{"formula": "YHg", "sg": "Pm-3m", "xc": "ML-PBEsol with spin–orbit coupling", "room-temperature resistivity [μΩ-cm]": 37}
{"formula": "A15 Nb3Ir", "xc": "ML-PBEsol with spin–orbit coupling", "room-temperature resistivity [μΩ-cm]": 35}